- Ag [Im-3m], dilute Sb solute: ML-r2SCAN meta-GGA ΔH_sol (elemental solute reference) 0.24 eV
- SSeTi [No. 156], (0001)-oriented surface: ML-RPBE ΔE_H (RPBE) 0.59 eV
- α-BiNbO4(010) deposited on rhombohedral Sr3P2O8(0001): ML-r2SCAN+rVV10 with HSE06 band edges valence-band edge of BiNbO4 above that of Sr3P2O8 0.25 eV
- LuB2 on top of N-terminated diamond(100): ML-r2SCAN with HSE06 band edges (remark: this method failed a lab check) n-type SBH 3.36 eV
- ordered Nb1.5Ta0.5O3 [No. 182], neutral Nb vacancy defect, Nb-rich: ML-r2SCAN meta-GGA formation energy E_f 3.35 eV
- Sr4Al2Ti2O11 [Pmc21]: ML-r2SCAN meta-GGA hole eff. mass 1.96 m₀
- Ba6Bi4GeNa8Sb4 [No. 11]: ML-r2SCAN+rVV10 (remark: without LO-TO splitting) maximum zone-center phonon frequency (no LO-TO splitting) 214 cm-1
- monoclinic Bi4O12Ti3, N on the O site, in the growth that favours it most: ML-r2SCAN with HSE06 band edges (remark: further charges may be stable) formation energy (E_F = E_g/2) 2.86 eV